Crystal; Space group; System; Theory; Remark; Result
Mg3Sr2S5; I4/mmm; sulfur-site fluorine, at the allowed chemical potentials that minimize its formation energy; ML-r2SCAN with HSE06 band edges; further charges may be stable; formation energy with the Fermi level at midgap -0.16 eV
Rh4CdZn4; I4mm; -; ML-r²SCAN; -; predicted electronic band gap 0.00 eV
Nb2CS2–monolayer HfSe2 interface; -; -; ML-r2SCAN+rVV10 with HSE06 band edges; this method failed a lab check; n-type SBH 0.88 eV
Ga2Sr3O6; Cmce; (001) slab; ML-r²SCAN; -; valence band maximum below the vacuum level 5.06 eV
AlLaO3; R-3c; aluminum-site vanadium; ML-HSE; further charges may be stable; (−/0) acceptor level above the valence band 4.18 eV
Au3PSe4; I-42m; -; ML-r²SCAN; without LO-TO splitting; highest phonon wavenumber at q = 0 (without LO–TO splitting) 385 cm^-1
La3Pt on amorphous HfO2; -; -; ML-r²SCAN; a learned potential made the glass; unrelaxed W_ad 3.12 J/m²
AlSb; F-43m; aluminum-site magnesium; ML-r2SCAN+rVV10 with HSE06 band edges; further charges may be stable; (−/0) acceptor level above the valence band 0.05 eV
amorphous Al0.5B0.5O1.09N0.27/4H-SiC; -; -; ML-r2SCAN with hybrid band edges; "a learned potential made the glass; this method failed a lab check"; conduction-band edge of the insulator above that of the semiconductor 1.83 eV
NbAg3Te3Se; R3m; -; an ML model of an optimally tuned hybrid with spin-orbit coupling; -; predicted electronic band gap 1.85 eV
Mo3Os contact to diamond(111); -; -; ML-r²SCAN; -; interfacial energy 3.63 J/m²
CaP2; P2; (101) slab; ML-r²SCAN; -; valence band maximum below the vacuum level 3.67 eV
Ga3CuP2Se2; Fmm2; -; ML-r2SCAN+rVV10; -; average electron effective mass 0.143 m_0
La0.5Y0.5Al0.5In0.5O3/NaTa0.5Sb0.5O3 interface on a (001) KNbO3 substrate; -; -; an ML model of a dielectric-dependent hybrid + spin-orbit coupling; this method failed a lab check; conduction-band edge of the second layer above that of the first layer -1.66 eV
amorphous Sr58Ge42 oxide; -; -; ML-r2SCAN with HSE06's shift; "a learned potential made the glass; this method failed a lab check"; predicted optical gap E_opt from Tauc extrapolation 4.51 eV
V4PtIr3La8; R-3m; -; ML-r2SCAN+rVV10; -; predicted electronic band gap 0.00 eV
Ga8WTa3Ti3Hf6; Cmm2; -; ML-GGA-PBEsol; -; ΔH_f -0.44 eV per atom
Sn2Ac2O7; I-42d; actinium-site tantalum; an ML model of the study of a defect (r2SCAN, against HSE06's band edges, with one trapped carrier's self-interaction removed); further charges may be stable; defect formation energy (DFE) with E_F at the center of the band gap, under defect-favoring growth conditions 0.52 eV
AlCuSrK2Ge3; Pmn21; -; ML-r2SCANh; -; predicted electronic band gap 1.13 eV
RuNi3Sr2P4; P-4m2; -; ML-HSE; -; predicted electronic band gap 0.00 eV
SrZrO3/CaHfO3 interface on a (001) BiScO3 substrate; -; -; an ML model of a dielectric-dependent hybrid + spin-orbit coupling; this method failed a lab check; conduction-band edge of the second layer above that of the first layer 0.81 eV
WSi2O6; C2/c; -; ML-r2SCAN+U; -; average electron effective mass 10.9 m_0
LaY2Si3Rh3; Pmmm; -; ML-GGA-PBEsol; -; compression modulus 123 GPa
Fm-3m BaF2(111) on P63/mmc MoTe2(0001); -; -; ML-r2SCAN+rVV10; this method failed a lab check; work of separation 0.27 J/m²